Estimated by a model fitted to DFT

{"compound": "Ru2Si(001)/hafnium nitride (100) interface", "method": "ML-predicted r2SCAN+rVV10", "work per unit area to separate the interface into two free surfaces [J/m^2]": 3.41}
{"compound": "potassium bromide (100)/t-ZrO2(001) interface", "method": "ML-predicted r2SCAN+rVV10", "work per unit area to separate the interface into two free surfaces [J/m^2]": 0.28}